Estimates for ideal, clean interfaces

- Co(0001) on TiO2-ended BaTiO3(001) (cubic perovskite structure): ML-r2SCAN+rVV10 (remark: this method failed a lab check: a work of adhesion's change between two substrates) interface separation energy 1.76 J m⁻²
- TaAs(101)/RbLuS2(0001) stack: ML-r2SCAN+rVV10 (remark: this method failed a lab check: work of separation) work of separation per unit area 0.48 J m⁻²
- MoGe2(100)/Sn(101) stack: ML-r2SCAN+rVV10 work of separation per unit area 1.99 J m⁻²
- film of Pt3Sn(111) on Li2CO3(001): ML-r2SCAN+rVV10 (remark: this method failed a lab check: a work of adhesion's change between two substrates) interface separation energy 0.45 J m⁻²
- Na(110)/NaCl(100) stack: ML-r2SCAN+rVV10 (remark: this method failed a lab check: work of separation) work of separation per unit area 0.13 J m⁻²
- YNiSb(110)/La2Hf2O7(110) stack: ML-r2SCAN+rVV10 work of separation per unit area 0.96 J m⁻²
- Nb5Si3(100)/HfSi(210) stack: ML-r2SCAN+rVV10 work of separation per unit area 3.77 J m⁻²
- I4/mmm Y2BiO2(101) on Fm-3m Co2FeSi(111): ML-r2SCAN+rVV10 work of separation per unit area 2.46 J m⁻²
- film of Y(0001) on OsB2(110): ML-r2SCAN+rVV10 (remark: this method has passed no lab check, and failed one on pairs that react) interface separation energy 4.14 J m⁻²
- Ni(111)/AlInN2(010) [wurtzite (10-10)] stack: ML-r2SCAN+rVV10 (remark: this method failed a lab check: work of separation) work of separation per unit area 2.41 J m⁻²
- P42/mnm IrO2(100) on Cmcm Sr2Ta2O7(010): ML-r2SCAN+rVV10 (remark: this method failed a lab check: work of separation) work of separation per unit area 0.89 J m⁻²
- SiC(100) (F-43m)/GaO2H(100) stack: ML-r2SCAN+rVV10 work of separation per unit area 4.46 J m⁻²
- Pm-3m RuAl(111) on F-43m NiMnSb(111): ML-r2SCAN+rVV10 work of separation per unit area 5.72 J m⁻²
- ZrC(100)/SrMoO4(001) stack: ML-r2SCAN+rVV10 (remark: this method failed a lab check: work of separation) work of separation per unit area 0.73 J m⁻²
- Tl(0001) on CaZrO3(001) (orthorhombic perovskite structure): ML-r2SCAN+rVV10 (remark: this method failed a lab check: a work of adhesion's change between two substrates) interface separation energy 0.52 J m⁻²
- BaNb4O6(001)/CdSiAs2(101) stack: ML-r2SCAN+rVV10 (remark: this method failed a lab check: work of separation) work of separation per unit area 0.61 J m⁻²
- ZrTe(10-10)/ZnAs(010) stack: ML-r2SCAN+rVV10 (remark: this method failed a lab check: work of separation) work of separation per unit area 0.37 J m⁻²
- V(100)/InN(10-10) stack: ML-r2SCAN+rVV10 (remark: this method failed a lab check: work of separation) work of separation per unit area 3.41 J m⁻²
- Pt2Si(100)/LaRhO3(001) stack: ML-r2SCAN+rVV10 (remark: this method failed a lab check: work of separation) work of separation per unit area 2.52 J m⁻²
- TiRe(110)/Cr3C(011) stack: ML-r2SCAN+rVV10 work of separation per unit area 5.79 J m⁻²
- Ti3Al(0001)/Ca2SnO4(010) stack: ML-r2SCAN+rVV10 (remark: this method failed a lab check: work of separation) work of separation per unit area 4.21 J m⁻²
- film of Pd(001) on NbN(110): ML-r2SCAN+rVV10 (remark: this method has passed no lab check, and failed one on pairs that react) interface separation energy 3.59 J m⁻²
- P42/mnm IrO2(100) on I-42d AgAlS2(110): ML-r2SCAN+rVV10 (remark: this method failed a lab check: work of separation) work of separation per unit area 1.45 J m⁻²
- Nb3B2(110)/MoSi2(101) stack: ML-r2SCAN+rVV10 work of separation per unit area 4.68 J m⁻²